ML estimates for materials that may not exist:

Task: estimate the ML-HSE06 result for fluorine substituting for oxygen (F_O) in MoMgSeO6 (P21212) (remark: further charges may be stable).
Answer: (0/-1) CTL below the CBM 0.85 eV